Within ML-r²SCAN+rVV10, 50PbO·50HfO$_{2}$ glass (remark: a learned potential made the glass) is found to have a mean number of nearest neighbours around a cation of 5.30.
La2Au4Zn3Ga (P-4m2) was studied in ML-DFT (r2SCAN), where its worst-axis resistivity scaling figure of merit ρ$_{0}$ × λ equals 30.0 ×10⁻¹⁶ Ω m².
Within ML-DFT (r2SCAN), La$_{2}$Pt$_{4}$SnAs$_{3}$ (lanthanum platinum tin arsenide) (P$\bar{4}$m2, #115) is found to have an absorption cross section per unit volume of a small sphere in water from 400 to 700 nm of 15.8 μm²/μm³.
Within ML-DFT (r2SCAN), Hf$_{12}$In$_{7}$Sn$_{3}$Mo$_{2}$ intermetallic (C2/m, #12) is found to have an interband part of Im ε(ω) at a photon energy of 1.5 eV of 26.2.